A fitted model's guesses for real and hypothetical materials.

compound; functional; remark; Ev(Al0.9375Ga0.0625As0.5625P0.4375) - Ev(Al0.625Ga0.375As0.375Sb0.625) [eV]
Al0.9375Ga0.0625As0.5625P0.4375/Al0.625Ga0.375As0.375Sb0.625 heterojunction on a (001) InP substrate; ML-HSE06+SOC; this method failed a lab check; -0.75